Rough figures, taken from calculations and perturbed at random

Within approximate HSE06, the Mg_Ga-Mg_Ga pair in beta-Ga2O3 [C2/m] is found to have a thermodynamic 0/-1 level above the valence band of 0.24 eV.
The nearest-neighbour configuration of Si at a site normally held by Al and the Zr-on-Al substitution in 2H-AlN was studied in approximate HSE06 (remark: the host may rearrange around Si_Al–Zr_Al(-1); the host may rearrange around Si_Al–Zr_Al(-2)), where its position of the -1/-2 level above the VBM equals 5.53 eV.
Within approximate HSE06, Li on the Zn site in InGaZnO4 [P2/m] (an ordered alloy) is found to have a 0/-1 thermodynamic level (from VBM) of 0.43 eV.
One Ga atom in place of a host Si atom in the first coordination shell of the Ga_Si substitutional defect in c-Si was studied in approximate HSE06, where its -1/-2 ionization level above the VBM equals 0.87 eV.